Estimates, from a fitted model

Each compound, then its ML-estimated Debye temperature [kelvins]
SrCu₂As₁.₈Sb₀.₂ = 238
tetragonal Te₅GeB₂ (I4/mcm) = 183
cubic TiSiO₂ (Fm3̄m) = 568
Cs₂Se₂ = 123
SrCrAl = 274
VCoGeOs = 297
MnSr₂N₃ = 379
YTlCu4 = 284